# ML estimates for materials that may not exist (not first-principles results)

interface of CaZrO₃ with Sr₀.₅Ca₀.₅Sn₀.₂₅Ti₀.₇₅O₃, pseudomorphic on KTaO₃(001) by an ML model of a dielectric-dependent hybrid + SOC (remark: this method failed a lab check) => valence band lineup (CaZrO₃ measured from Sr₀.₅Ca₀.₅Sn₀.₂₅Ti₀.₇₅O₃) -0.43 eV
silver aluminum ditelluride (AgAlTe₂) (I4̄2d), tellurium-site nitrogen (N_Te) by ML-r2SCAN+rVV10 with HSE06 band edges (remark: further charges may be stable) => E(0/1+) - E_VBM 0.01 eV
RaGa₂O₄(31̄2̄1) surface (R3̄) by an ML model of the study of adsorption in HSE06 (starting from r2SCAN's structures) => HSE06 adsorption energy of F 0.07 eV
GeO₂(110) (rutile type)/Au(001) interface by ML-r2SCAN+rVV10 (remark: this method failed a lab check) => work of separation (WoS) 0.89 J m-2
amorphous SiO₂/HfO₂ with a mixed-oxide dipole layer (75% V, 25% Nb) by ML-DFT (r2SCAN) (remark: a learned potential made the glass; this method failed a lab check; the HfO2 is largely crystalline) => threshold voltage shift -0.245 V
As dissolved in Rh at 850 K by ML-DFT (r2SCAN) => free energy of grain boundary segregation -0.84 eV
Nb6Ag3Te4Mo5 (I4/mmm), neutral Mo vacancy, Mo-rich by ML-DFT (r2SCAN) => formation enthalpy 2.31 eV
CdGe₃Se₄ (R3m) by ML-r2SCAN+rVV10 => formation energy from the elements -0.29 eV/atom